# Predictions of a model fitted to DFT for known or invented materials

Formula, Method, Band offset VBM(Ba3GeO) − VBM(MgS) [eV]
Pnma Ba3GeO(010) on Fm-3m MgS(100), ML-r²SCAN+rVV10 with HSE06 band edges, 2.93